Predictions of a model fitted to DFT for known or invented materials:

Crystal, Theory, Remark, Work of separation [J/m²]
ilmenite-type CaSnO3 (01-12) grown on InGaN2 (100) [wurtzite (11-20)], ML-r2SCAN+rVV10, this method failed a lab check, 2.20
Ta2B (211) grown on Ta3S2 (010), ML-r2SCAN+rVV10, this method failed a lab check, 1.74
PbS (100) grown on Gd2O3 (110), ML-r2SCAN+rVV10, this method failed a lab check, 0.84
"KMgF3 (100) grown on Cu (111), lattice match 3", ML-r2SCAN+rVV10, this method failed a lab check, 0.66